A machine-learned model estimated all of the following values to approximate the stated functional; they are not calculations or measurements. Some random noise has been added.

Our ML-estimated DFT (r2SCAN) estimate of the segregation energy (negative when the best interface site is more stable than a site inside the semiconductor) for Se on a host lattice site at an interface site in the YGe/Si(111) stack (remark: an idealized interface) is about -2.7 eV.
For the (Hf_i–Br_Si) defect complex in zincblende Si0.5Ge0.5 (atomically ordered alloy), ML-estimated hybrid DFT (HSE06) gives the E_b for neutral defects (energy cost of separating the pair) as about 2.3 eV.
For a system consisting of the Mg-on-Si substitution at the interface of SiGe<sub>3</sub>(001) with an overlayer of a-Ta<sub>0.8</sub>Zr<sub>0.2</sub>O<sub>2.4</sub> (remark: an idealized interface; a learned potential made the glass), the ML-estimated DFT (r2SCAN) energy of segregation (dopant at the optimal interface site minus dopant in the semiconductor) is -1.76 eV.
ML-estimated hybrid DFT (HSE06) puts the binding energy (positive if they attract) (between neutral defects) for a complex of a vanadium interstitial defect and Re on the Be site in wurtzite BeO (P6₃mc) at 1.67 eV.
ML-estimated DFT (r2SCAN) segregation energy per dopant atom for interstitial Hf placed at the Y (hcp)-on-Si(100) interface (remark: an idealized interface): -1.96 eV.
Checked the ML-estimated hybrid DFT (HSE06) Eb for neutral pair from neutral constituents (> 0 is attractive) for interstitial Li next to interstitial Sc in diamond cubic Si (Fd-3m) and got about 0.7 eV.
When a dopant-vacancy complex of composition Se2InV in diamond-cubic Ge (Fd-3m) (remark: all defects neutral) is treated with ML-estimated hybrid DFT (HSE06), the total vacancy-dopant binding energy is 5.18 eV.
When an extra Ru atom between lattice sites held at a monovacancy with one Be substituted in its first shell in diamond cubic Si (remark: all defects neutral) is treated with ML-estimated hybrid DFT (HSE06), the incremental interstitial binding energy is about 4.2 eV.
